{"compound": "Fm-3m Mg2Sn(110) on C2/c Ta2O5(110)", "method": "ML-r2SCAN+rVV10 with HSE06 band edges", "conduction band discontinuity ΔEc (positive if higher in Mg2Sn) [eV]": -0.28}
{"compound": "Al4CO4(010) on SnF4(001)", "method": "ML-r2SCAN+rVV10 with HSE06 band edges", "conduction band discontinuity ΔEc (positive if higher in Al4CO4) [eV]": 2.90}
{"compound": "ZnTe(111)B on BaO(100)", "method": "ML-r2SCAN+rVV10 with HSE06 band edges", "conduction band discontinuity ΔEc (positive if higher in ZnTe) [eV]": 0.20}
{"compound": "P(010) on tetragonal ZrO2(100), coincidence cell 2", "method": "ML-r2SCAN+rVV10 with HSE06 band edges", "conduction band discontinuity ΔEc (positive if higher in P) [eV]": -2.98}
{"compound": "tetragonal ZrO2(100) on ScPO4(110)", "method": "ML-r2SCAN+rVV10 with HSE06 band edges", "conduction band discontinuity ΔEc (positive if higher in ZrO2) [eV]": -0.18}
{"compound": "LaCuOS(001) on hexagonal BN(0001)", "method": "ML-r2SCAN+rVV10 with HSE06 band edges", "conduction band discontinuity ΔEc (positive if higher in LaCuOS) [eV]": -0.31}
{"compound": "InSb(110) on SrWO4(001)", "method": "ML-r2SCAN+rVV10 with HSE06 band edges", "conduction band discontinuity ΔEc (positive if higher in InSb) [eV]": -1.71}
{"compound": "Tb2O2Te(101) on Rb2Te(110), coincidence cell 2", "method": "ML-r2SCAN+rVV10 with HSE06 band edges", "remark": "4f levels left out", "conduction band discontinuity ΔEc (positive if higher in Tb2O2Te) [eV]": -0.04}